# Approximate values from a learned model for materials that may not exist

ML-HSE06+SOC run on In0.125Ga0.875As/In0.0625Al0.8125Ga0.125As on InP(001) (remark: this method failed a lab check) finished: conduction band offset of In0.0625Al0.8125Ga0.125As with respect to In0.125Ga0.875As = 0.59 eV
ML-r2SCAN+D3 run on amorphous Ge–Si–As–Sb–Te (13 at.% Ge, 7 at.% Si, 19 at.% As, 57 at.% Sb and 4 at.% Te) (remark: a learned potential made the glass) finished: E_form = 0.03 eV/atom